Machine-learning estimates, not calculations

HfZrO4 in Pc, Mg on Zr's site next to Si on Hf's site, an ordered alloy by ML-predicted DFT-HSE06 => pairing energy for neutral defects (isolated defects minus complex) 1.31 eV
diamond cubic Si, Se–Mn defect pair (Se_Si–Mn_i) by surrogate DFT-HSE06 => pairing energy for (Se_Si–Mn_i)^+2 formed from Se_Si^+1 + Mn_i^+1 (isolated defects minus complex) 0.42 eV
β-Si3N4 in P63/m, Al on Si's site next to Zr on Si's site by ML-predicted DFT-HSE06 (remark: shallow levels aren't counted) => double acceptor level (−2/−1) above Ev 5.03 eV
zinc-blende InP, C–Li defect pair (C_P–Li_In) by ML-predicted DFT-HSE06 (remark: shallow levels aren't counted) => donor level (0/+1) above Ev 0.12 eV
w-AlN, Be interstitial next to the vanadium interstitial by ML-estimated DFT-HSE06 => pairing energy for (Be_i–vanadium_i)^0 formed from Be_i^0 + vanadium_i^0 (isolated defects minus complex) 1.05 eV
ceria (CeO2) in Fm-3m, C–Ce defect pair (C_O–Ce_i) by ML-estimated DFT-HSE06 => pairing energy for (C_O–Ce_i)^+1 formed from C_O^-2 + Ce_i^+3 (isolated defects minus complex) 1.83 eV
diamond-cubic Ge in Fd-3m, Bi–Sr defect pair (Bi_Ge–Sr_Ge) by surrogate DFT-HSE06 (remark: shallow levels aren't counted) => donor level (0/+1) below Ec 0.52 eV
corundum Al2O3 in R-3c, migration of the Te_O–V_O pair, q=+2 by surrogate DFT-r2SCAN => migration barrier 3.25 eV
LaAlO3 in R-3c, Ca migration by the interstitial mechanism, rhombohedral, charge +2 by surrogate DFT-r2SCAN => migration barrier 1.51 eV
h-BN, Nb–Zr defect pair (Nb_B–Zr_B) by surrogate DFT-HSE06 => pairing energy for Fermi level in the middle of the gap (isolated defects minus complex) 1.04 eV
CuAu-I ordered In0.5Ga0.5As in P-4m2, Mn–vacancy defect pair (Mn_Ga–V_In), long-range-ordered alloy by surrogate DFT-HSE06 => pairing energy for (Mn_Ga–V_In)^-1 formed from Mn_Ga^0 + V_In^-1 (isolated defects minus complex) 0.24 eV
4H-SiC in P63mc, Sb–Zn defect pair (Sb_Si–Zn_C) by ML-DFT-HSE06 => pairing energy for Fermi level in the middle of the gap (isolated defects minus complex) 1.16 eV